Estimates for ideal, clean interfaces

* Pbcn W2C (101) on I-42d AgGaTe2 (101): ML-estimated r²SCAN+rVV10 (remark: this method failed a lab check: work of separation) ideal work of separation 2.44 J/m^2
* Pm-3m YMg (111) on Fm-3m LaTe (100): ML-estimated r²SCAN+rVV10 ideal work of separation 1.2 J/m^2
* I41md NbAs(001) on I4/mmm La2BiO2(103): ML-estimated r²SCAN+rVV10 ideal work of separation 2.54 J/m^2
* Pm-3m SrTl(100) on Pm-3m NiAl(110): ML-estimated r²SCAN+rVV10 ideal work of separation 1.93 J/m^2
* Fm-3m NaBr (100) on F-43m BeTe (110): ML-estimated r²SCAN+rVV10 ideal work of separation 0.17 J/m^2
* Fm-3m Al (100) on Fm-3m HfN (100): ML-estimated r²SCAN+rVV10 ideal work of separation 1.9 J/m^2
* P-3m1 SnSe2 (0001) on I4_1/amd ScPO4 (100): ML-estimated r²SCAN+rVV10 ideal work of separation 0.24 J/m^2
* Pbcm TlF (100) on Pmc2_1 AlGaN2 (100) [wurtzite (11-20)]: ML-estimated r²SCAN+rVV10 ideal work of separation 0.58 J/m^2